These calculated values have been blurred a little, so none is exact

wurtzite ZnO, Si–Mg defect pair (SiZn–MgZn)
functional: approximate HSE06
E_b (Mg_Zn^× + Si_Zn^•• -> (Mg_Zn-Si_Zn)^••, positive means attraction): -0.04 eV

monoclinic ZrO2 (space group P21/c), C on O's site next to Hf on Zr's site
functional: approximate HSE06
E_b (C_O^••• + Hf_Zr^× -> (C_O-Hf_Zr)^•••, positive means attraction): 0.34 eV

beta-Ga2O3 (space group C2/m), Li on Ga's site next to interstitial Li
functional: approximate HSE06
(1+/0) charge transition level above the VBM: 1.25 eV

monoclinic HfO2 (space group P21/c, #14), Cu–N defect pair (Cu_i–N_O)
functional: approximate HSE06
E_b (N_O′ + Cu_i^• -> (N_O-Cu_i)^×, positive means attraction): 1.37 eV

alpha-Al2O3 (space group R-3c), Cl on O's site next to Si on Al's site
functional: approximate HSE06
E_b (Cl_O^• + Si_Al^• -> (Cl_O-Si_Al)^••, positive means attraction): -0.33 eV

bixbyite Sc2O3, vacancy–Zr defect pair (VO–ZrSc)
functional: approximate HSE06
E_b (neutral pair from neutral constituents, positive means attraction): 0.01 eV

ZrHfO4 (space group Pc, #7), Si–Al defect pair (SiHf–AlZr), ordered alloy
functional: approximate HSE06
E_b (Al_Zr′ + Si_Hf^× -> (Al_Zr-Si_Hf)′, positive means attraction): 0.77 eV

2H-MoS2 (space group P63/mmc, #194), P–C defect pair (PS–CS)
functional: approximate HSE06
remark: C_S–P_S(-2) has its parts in two layers
(1-/2-) charge transition level above the VBM: 1.56 eV

bixbyite In2O3 (space group Ia-3, #206), Zn–Mg defect pair (ZnIn–MgIn)
functional: approximate HSE06
E_b (Mg_In^× + Zn_In^× -> (Mg_In-Zn_In)^×, positive means attraction): 1.39 eV

SiO2 (space group P3221, #154), Au diffusing interstitially, α-quartz, q=-1
functional: approximate HSE06
migration barrier along [0 0 1]: 0.55 eV

wurtzite GaN (space group P63mc), Cd on Ga's site next to Sn on Ga's site
functional: approximate HSE06
E_b (Cd_Ga′ + Sn_Ga^• -> (Cd_Ga-Sn_Ga)^×, positive means attraction): 0.47 eV

diamond-cubic Ge (space group Fd-3m, #227), O–N defect pair (O_i–N_Ge)
functional: approximate HSE06
E_b (N_Ge′ + O_i^× -> (N_Ge-O_i)′, positive means attraction): 0.68 eV

ZnS (space group F-43m, #216), Ta diffusing interstitially, zinc-blende, q=+2, unpaired electrons: 3
functional: approximate r2SCAN
remark: If the spin changes on the way, to 1 unpaired electrons, the barrier in r2SCAN could be as low as 1.21 eV; If the spin changes on the way, to 1 unpaired electrons, the barrier in HSE06 could be as low as 1.48 eV
E_mig for 3D diffusion: 1.58 eV

4H-SiC (space group P63mc), Sc on Si's site next to Ti on Si's site
functional: approximate HSE06
E_b (Sc_Si^× + Ti_Si^× -> (Sc_Si-Ti_Si)^×, positive means attraction): -0.35 eV

zinc-blende GaSb (space group F-43m), Ga on Sb's site next to a vacancy of Sb
functional: approximate HSE06
remark: Ga_Sb–v_Sb(0) may not be converged; Ga_Sb–v_Sb can rearrange into a lower defect
(0/1-) charge transition level above the VBM: 0.19 eV

AlN (space group P63mc), Na migration by the interstitial mechanism, wurtzite, charge +1
functional: approximate r2SCAN
remark: r2SCAN's barrier changed by +0.40 eV from the smaller supercell to the larger, so it may not be converged in the cell's size
migration barrier in the (0 0 1) plane: 1.71 eV

diamond cubic Si (space group Fd-3m), N on Si's site next to interstitial C
functional: approximate HSE06
E_b (Fermi level at the valence band maximum, positive means attraction): 2.58 eV

cubic Y2O3 (space group Ia-3), Ge on Y's site next to Ge on Y's site
functional: approximate HSE06
remark: some electrons of Ge_Y–Ge_Y(-4) may be the host's own; the host may rearrange around Ge_Y–Ge_Y(-4); some electrons of Ge_Y(-2) may be the host's own
E_b (Ge_Y′′ + Ge_Y′′ -> (Ge_Y-Ge_Y)′′′′, positive means attraction): 0.17 eV

zircon-type ZrSiO4, P–Al defect pair (PSi–AlSi)
functional: approximate HSE06
(0/2-) charge transition level above the VBM: 6.01 eV

GaP (space group F-43m, #216), Sn diffusing interstitially, zinc-blende, q=0
functional: approximate r2SCAN
E_mig for 3D diffusion: 1.5 eV

YF3 (space group Pnma, #62), B diffusing interstitially, orthorhombic, q=+3
functional: approximate r2SCAN
migration barrier along [0 1 0]: 1.57 eV

Al5Y3O12 (space group Ia-3d, #230), Ti diffusing interstitially, garnet, q=+2, unpaired electrons: 2
functional: approximate r2SCAN
E_mig for 3D diffusion: 0.82 eV

HfSiO4 (space group I41/amd, #141), Ti–B defect pair (TiHf–BSi)
functional: approximate HSE06
(1-/2-) charge transition level below the CBM: 3.04 eV

ZnTe (space group F-43m), N on Te's site next to a vacancy of Zn
functional: approximate HSE06
remark: N_Te–v_Zn(+2) can rearrange into a lower defect; the host may rearrange around N_Te–v_Zn(+2); N_Te–v_Zn(+1) can rearrange into a lower defect; the host may rearrange around N_Te–v_Zn(+1); N_Te–v_Zn can rearrange into a lower defect
(2+/1+) charge transition level below the CBM: 2.3 eV